Surrogate-model predictions

Formula & Functional & Remark & Result \\
\hline
Rh(001) on PbWO4(001) (scheelite structure) & ML-r2SCAN+rVV10 & this method failed a lab check: a work of adhesion's change between two substrates & interfacial cleavage energy 1.2 J m-2 \\
Heusler Co2FeGa(100) on hexagonal WC(10-10) & ML-r2SCAN+rVV10 & - & work of separation (WoS) 5.3 J m-2 \\
cubic ZnGa2O4(110) on tetragonal AlInP2(112) [zincblende (110)] & ML-r2SCAN+rVV10 & - & work of separation (WoS) 1.7 J m-2 \\
P63/mmc Mg(0001) on Pm-3m YPd3(111) & ML-r2SCAN+rVV10 & - & work of separation (WoS) 2.4 J m-2 \\
cubic TmAu(110) on orthorhombic LaYO3(001) & ML-r2SCAN+rVV10 & this method failed a lab check: work of separation & work of separation (WoS) 1.9 J m-2 \\
FeB-type ZrGe(010) on hexagonal Ru2B3(10-11) & ML-r2SCAN+rVV10 & - & work of separation (WoS) 3.6 J m-2 \\
α-Pt2Si(112) on cubic SiGe(110) & ML-r2SCAN+rVV10 & this method failed a lab check: work of separation & work of separation (WoS) 2.9 J m-2 \\
hexagonal PtSb(10-10) on fcc Rh(110) & ML-r2SCAN+rVV10 & - & work of separation (WoS) 3 J m-2 \\
cubic V3Si(111) on fcc Au(111) & ML-r2SCAN+rVV10 & - & work of separation (WoS) 3.5 J m-2 \\
P63/mmc Ru2B3(10-10) on P-6m2 MoP(10-11) & ML-r2SCAN+rVV10 & - & work of separation (WoS) 4.4 J m-2 \\
Pm-3m TaIr3(100) on Fm-3m Co2MnSi(110) & ML-r2SCAN+rVV10 & - & work of separation (WoS) 5.2 J m-2 \\
Fm-3m Au(111) on Pm-3n V3Sn(100) & ML-r2SCAN+rVV10 & - & work of separation (WoS) 2.9 J m-2 \\
cubic MgPd(110) on cubic LaNi2(110) & ML-r2SCAN+rVV10 & - & work of separation (WoS) 2.5 J m-2 \\
hexagonal Be(0001) on cubic TmMg(110) & ML-r2SCAN+rVV10 & - & work of separation (WoS) 2.7 J m-2 \\
Pt3Sn(111) on top of tetragonal zirconia-structured HfO2(001) & ML-r2SCAN+rVV10 & this method failed a lab check: a work of adhesion's change between two substrates & interfacial cleavage energy 0.9 J m-2 \\
monoclinic MoO2(010) on body-centered tetragonal In(001) & ML-r2SCAN+rVV10 & - & work of separation (WoS) 0.9 J m-2 \\
cubic YbHg(110) on tetragonal SnO2(100) & ML-r2SCAN+rVV10 & this method failed a lab check: work of separation & work of separation (WoS) 2.4 J m-2 \\
P63/mcm Zr5Ge3(10-10) on P63/mmc Zr(10-11) & ML-r2SCAN+rVV10 & - & work of separation (WoS) 3.4 J m-2 \\
cubic ScPt3(100) on cubic ThN(100) & ML-r2SCAN+rVV10 & - & work of separation (WoS) 3.5 J m-2 \\
Im-3m Mo(100) on F-43m ZnS(110) & ML-r2SCAN+rVV10 & this method failed a lab check: work of separation & work of separation (WoS) 2.3 J m-2 \\
orthorhombic SrGa2Te4(010) on β-Zr2N2S(0001) & ML-r2SCAN+rVV10 & - & work of separation (WoS) 0.4 J m-2 \\
C40 NbGe2(10-10) on tetragonal TiAl(101) & ML-r2SCAN+rVV10 & - & work of separation (WoS) 3.3 J m-2 \\
orthorhombic NiSi(111) on trigonal Sb2Te(0001) & ML-r2SCAN+rVV10 & - & work of separation (WoS) 1.4 J m-2 \\
bcc Na(110) on orthorhombic Pt3Ge2(100) & ML-r2SCAN+rVV10 & - & work of separation (WoS) 1.9 J m-2 \\
trigonal ZrSe2(0001) on monoclinic As2S3(010) & ML-r2SCAN+rVV10 & - & work of separation (WoS) 0.2 J m-2 \\
Fm-3m KCl(100) on P63/mmc MoS2(0001) & ML-r2SCAN+rVV10 & - & work of separation (WoS) 0.2 J m-2 \\
Sr(001) on top of rock salt-structured TaN(001) & ML-r2SCAN+rVV10 & this method has passed no lab check, and failed one on pairs that react & interfacial cleavage energy 1.3 J m-2 \\
hexagonal Co(10-10) on orthorhombic RuGa2(001) & ML-r2SCAN+rVV10 & this method failed a lab check: work of separation & work of separation (WoS) 3.7 J m-2 \\
NiAl(110) on Pt-ended PtCoO2(0001) (delafossite structure) & ML-r2SCAN+rVV10 & this method has passed no lab check, and failed one on pairs that react & interfacial cleavage energy 5.4 J m-2 \\
Fm-3m TiN(100) on Pna21 CdP2(100) & ML-r2SCAN+rVV10 & this method failed a lab check: work of separation & work of separation (WoS) 0.7 J m-2 \\
tetragonal CoPt(101) on cubic LaMg(111) & ML-r2SCAN+rVV10 & - & work of separation (WoS) 3.4 J m-2 \\
hexagonal NbN(10-12) on tetragonal TaMoN(001) & ML-r2SCAN+rVV10 & - & work of separation (WoS) 3 J m-2 \\